Machine-learning estimates, not calculations

alpha-Al2O3 (space group R-3c), Be-on-Al substitution as a nearest neighbour of the O_i defect by surrogate HSE06 (remark: shallow levels aren't counted) => ε(0/-1) referenced to the valence band edge 2.12 eV
wurtzite GaN, nearest-neighbor pair of Y in place of one Ga atom and a F atom occupying a N site by ML-predicted HSE06 (remark: shallow levels aren't counted) => energy of the +2/0 transition above the valence band top 2.54 eV
monoclinic HfO2 (space group P21/c), Sc_Hf-Si_Hf complex by ML-HSE06 (remark: shallow levels aren't counted) => 0/-1 charge-state transition energy above the VBM 0.98 eV
3C-SiC (space group F-43m), Ca on C's site next to Se on C's site by estimated HSE06 (remark: shallow levels aren't counted) => ε(+1/0) above the valence band maximum 1.17 eV